Values estimated by a neural network:

* BiSb3O4Br4 in Amm2: ML-r2SCAN+rVV10 hole eff. mass 1.30 m_e
* C10H8Si2 in P21/c: ML-r2SCAN+rVV10 hole eff. mass 4.6 m_e
* VTlK2Se4 in I-42m: ML-r2SCAN+rVV10 hole eff. mass 1.25 m_e
* C3H6AsI2NS2 in C2/c: ML-r2SCAN+rVV10 hole eff. mass 2.60 m_e